Approximate values from a learned model for known or invented materials (not simulated directly).

ML-r²SCAN+rVV10 with HSE06 band edges predicts that the ZrB12(110)/cubic HfO2(111) interface (remark: this method failed a lab check) has an electron Schottky barrier of 1.73 eV.
ML-r²SCAN with hybrid band edges predicts that the amorphous Hf0.7Sc0.3O1.13N0.48/1L MoTe2 insulator-semiconductor interface (remark: a learned potential made the glass; this method failed a lab check) has a conduction band offset (barrier for electrons) of 1.62 eV.
ML-r²SCAN+rVV10 with HSE06 band edges predicts that Mo(110) bonded to LaGaO3(010) (orthorhombic perovskite type) has an electron Schottky barrier of 2.11 eV.
ML-HSE06 + SOC gives the interface of ZnSe0.8125Te0.1875 with In0.6875Ga0.3125As0.5Sb0.5, pseudomorphic on Al0.9375Ga0.0625Sb(001) (remark: this method failed a lab check) a barrier height for electrons going from the first layer to the second layer of -0.40 eV.